A fitted model's guesses for known or invented materials (not first-principles results)

At the ML-HSE06 + spin-orbit coupling level, the In0.4375Ga0.5625As0.0625P0.9375/AlGaAs (Al content 6.25%) heterojunction (substrate: GaAs(110)) (remark: this method failed a lab check) shows a conduction band lineup (Al0.0625Ga0.9375As measured from In0.4375Ga0.5625As0.0625P0.9375) of -0.1 eV.
According to ML-HSE06 + spin-orbit coupling, the GaAsP (P content 75%)/AlAs heterojunction (substrate: In0.25Ga0.75As(110)) (remark: this method failed a lab check) has a conduction band lineup (AlAs measured from GaAs0.25P0.75) of 0.2 eV.
According to ML-HSE06 + spin-orbit coupling, the GaSb/In0.875Al0.125As0.0625P0.9375 heterojunction (substrate: InP(001)) (remark: this method failed a lab check) has a conduction band lineup (In0.875Al0.125As0.0625P0.9375 measured from GaSb) of -0.4 eV.
According to ML-HSE06 + spin-orbit coupling, InAs0.5625P0.4375/Al0.5625Ga0.4375As0.125P0.875 on Al0.375Ga0.625P(001) (remark: this method failed a lab check) has a conduction band lineup (Al0.5625Ga0.4375As0.125P0.875 measured from InAs0.5625P0.4375) of 0.5 eV.
According to ML-HSE06 + spin-orbit coupling, the Al0.5Ga0.5As0.625P0.375/Al0.9375Ga0.0625As0.75P0.25 heterojunction (substrate: GaAs(001)) (remark: this method failed a lab check) has a conduction band lineup (Al0.9375Ga0.0625As0.75P0.25 measured from Al0.5Ga0.5As0.625P0.375) of -0.2 eV.
According to ML-HSE06 + spin-orbit coupling, the AlAsP (P content 50%)/AlGaAs (Al content 31.25%) heterojunction (substrate: GaAs(001)) (remark: this method failed a lab check) has a conduction band lineup (Al0.3125Ga0.6875As measured from AlAs0.5P0.5) of 0.4 eV.
At the ML-HSE06 + spin-orbit coupling level, the In0.1875Al0.0625Ga0.75As/HgSe heterojunction (substrate: GaAs(001)) (remark: this method failed a lab check) shows a conduction band lineup (HgSe measured from In0.1875Al0.0625Ga0.75As) of -1.1 eV.
At the ML-HSE06 + spin-orbit coupling level, the Ge/AlGaAs (Al content 81.25%) heterojunction (substrate: Cd0.3125Mg0.6875S(110)) (remark: this method failed a lab check) shows a conduction band lineup (Al0.8125Ga0.1875As measured from Ge) of 0.3 eV.
According to ML-HSE06 + spin-orbit coupling, the InAlAs (In content 75%)/In0.0625Al0.875Ga0.0625As0.8125Sb0.1875 heterojunction (substrate: GaAs(110)) (remark: this method failed a lab check) has a conduction band lineup (In0.0625Al0.875Ga0.0625As0.8125Sb0.1875 measured from In0.75Al0.25As) of 0.3 eV.
At the ML-HSE06 + spin-orbit coupling level, the GaAs/SiGe (Ge content 12.5%) heterojunction (substrate: GaAs(110)) (remark: this method failed a lab check) shows a conduction band lineup (Si0.875Ge0.125 measured from GaAs) of -0.4 eV.
At the ML-HSE06 + spin-orbit coupling level, the InAlP (In content 81.25%)/Al0.25Ga0.75As0.9375P0.0625 heterojunction (substrate: Al0.8125Ga0.1875P(001)) (remark: this method failed a lab check) shows a conduction band lineup (Al0.25Ga0.75As0.9375P0.0625 measured from In0.8125Al0.1875P) of 0.3 eV.
At the ML-HSE06 + spin-orbit coupling level, AlAs0.5P0.5/Si0.75Ge0.25 on Ge(110) (remark: this method failed a lab check) shows a conduction band lineup (Si0.75Ge0.25 measured from AlAs0.5P0.5) of -0.2 eV.
According to ML-HSE06 + spin-orbit coupling, Zn0.4375Cd0.5625Se/In0.625Ga0.375As0.8125P0.1875 on InP(001) (remark: this method failed a lab check) has a conduction band lineup (In0.625Ga0.375As0.8125P0.1875 measured from Zn0.4375Cd0.5625Se) of -0.2 eV.
At the ML-HSE06 + spin-orbit coupling level, the GaAs0.0625P0.3125Sb0.625/GaPSb (Sb content 31.25%) heterojunction (substrate: GaP(001)) (remark: this method failed a lab check) shows a conduction band lineup (GaP0.6875Sb0.3125 measured from GaAs0.0625P0.3125Sb0.625) of 0.1 eV.
According to ML-HSE06 + spin-orbit coupling, ZnS0.5Te0.5/CdS0.625Se0.375 on GaAs(001) (remark: this method failed a lab check) has a conduction band lineup (CdS0.625Se0.375 measured from ZnS0.5Te0.5) of -1.2 eV.
At the ML-HSE06 + spin-orbit coupling level, the GaAs/In0.3125Al0.4375Ga0.25As0.75P0.25 heterojunction (substrate: GaAs(001)) (remark: this method failed a lab check) shows a conduction band lineup (In0.3125Al0.4375Ga0.25As0.75P0.25 measured from GaAs) of 0.2 eV.
At the ML-HSE06 + spin-orbit coupling level, the Ge/AlAsP (P content 37.5%) heterojunction (substrate: GaAs(110)) (remark: this method failed a lab check) shows a conduction band lineup (AlAs0.625P0.375 measured from Ge) of -0.1 eV.
According to ML-HSE06 + spin-orbit coupling, the In0.1875Ga0.8125As0.3125Sb0.6875/In0.4375Ga0.5625As0.75P0.25 heterojunction (substrate: InP(001)) (remark: this method failed a lab check) has a conduction band lineup (In0.4375Ga0.5625As0.75P0.25 measured from In0.1875Ga0.8125As0.3125Sb0.6875) of -0.3 eV.
According to ML-HSE06 + spin-orbit coupling, In0.125Ga0.875As0.375P0.625/In0.0625Ga0.9375As on GaP(110) (remark: this method failed a lab check) has a conduction band lineup (In0.0625Ga0.9375As measured from In0.125Ga0.875As0.375P0.625) of -0.1 eV.
According to ML-HSE06 + spin-orbit coupling, the In0.3125Al0.6875As0.8125P0.1875/InGaP (In content 31.25%) heterojunction (substrate: GaP(001)) (remark: this method failed a lab check) has a conduction band lineup (In0.3125Ga0.6875P measured from In0.3125Al0.6875As0.8125P0.1875) of 0.4 eV.
At the ML-HSE06 + spin-orbit coupling level, the InGaAs (In content 81.25%)/In0.3125Al0.6875As0.9375P0.0625 heterojunction (substrate: InP(001)) (remark: this method failed a lab check) shows a conduction band lineup (In0.3125Al0.6875As0.9375P0.0625 measured from In0.8125Ga0.1875As) of 0.9 eV.
At the ML-HSE06 + spin-orbit coupling level, the InAlAs (In content 18.75%)/AlAsSb (Sb content 56.25%) heterojunction (substrate: InP(001)) (remark: this method failed a lab check) shows a conduction band lineup (AlAs0.4375Sb0.5625 measured from In0.1875Al0.8125As) of 0.2 eV.
According to ML-HSE06 + spin-orbit coupling, the In0.6875Al0.3125As0.4375P0.5625/InGaAs (In content 87.5%) heterojunction (substrate: GaAs(001)) (remark: this method failed a lab check) has a conduction band lineup (In0.875Ga0.125As measured from In0.6875Al0.3125As0.4375P0.5625) of -0.7 eV.
At the ML-HSE06 + spin-orbit coupling level, the Al0.9375Ga0.0625As0.75Sb0.25/GaSb heterojunction (substrate: InP(001)) (remark: this method failed a lab check) shows a conduction band lineup (GaSb measured from Al0.9375Ga0.0625As0.75Sb0.25) of 0.2 eV.
At the ML-HSE06 + spin-orbit coupling level, the In0.375Ga0.625As0.875Sb0.125/GaAs heterojunction (substrate: Ge(110)) (remark: this method failed a lab check) shows a conduction band lineup (GaAs measured from In0.375Ga0.625As0.875Sb0.125) of 0.2 eV.
At the ML-HSE06 + spin-orbit coupling level, the HgMgTe (Hg content 12.5%)/Hg0.375Cd0.625Se0.5625Te0.4375 heterojunction (substrate: ZnS(001)) (remark: this method failed a lab check) shows a conduction band lineup (Hg0.375Cd0.625Se0.5625Te0.4375 measured from Hg0.125Mg0.875Te) of -0.8 eV.
According to ML-HSE06 + spin-orbit coupling, AlP/Al0.75Ga0.25P on In0.9375Ga0.0625P(001) (remark: this method failed a lab check) has a conduction band lineup (Al0.75Ga0.25P measured from AlP) of 0.1 eV.
According to ML-HSE06 + spin-orbit coupling, Zn0.1875Cd0.8125Se/In0.25Al0.75Sb on GaSb(001) (remark: this method failed a lab check) has a conduction band lineup (In0.25Al0.75Sb measured from Zn0.1875Cd0.8125Se) of 1.2 eV.
At the ML-HSE06 + spin-orbit coupling level, the In0.125Al0.875As0.25Sb0.75/In0.3125Al0.6875As0.4375Sb0.5625 heterojunction (substrate: GaSb(001)) (remark: this method failed a lab check) shows a conduction band lineup (In0.3125Al0.6875As0.4375Sb0.5625 measured from In0.125Al0.875As0.25Sb0.75) of -0.2 eV.
At the ML-HSE06 + spin-orbit coupling level, the In0.4375Ga0.5625As0.625P0.375/In0.25Al0.4375Ga0.3125As0.875P0.125 heterojunction (substrate: GaAs(110)) (remark: this method failed a lab check) shows a conduction band lineup (In0.25Al0.4375Ga0.3125As0.875P0.125 measured from In0.4375Ga0.5625As0.625P0.375) of 0.3 eV.
According to ML-HSE06 + spin-orbit coupling, In0.875Ga0.125As0.4375Sb0.5625/In0.5625Al0.4375Sb on AlSb(110) (remark: this method failed a lab check) has a conduction band lineup (In0.5625Al0.4375Sb measured from In0.875Ga0.125As0.4375Sb0.5625) of 0.9 eV.
According to ML-HSE06 + spin-orbit coupling, the AlAsP (P content 12.5%)/ZnMgSe (Zn content 68.75%) heterojunction (substrate: GaAs(001)) (remark: this method failed a lab check) has a conduction band lineup (Zn0.6875Mg0.3125Se measured from AlAs0.875P0.125) of -0.1 eV.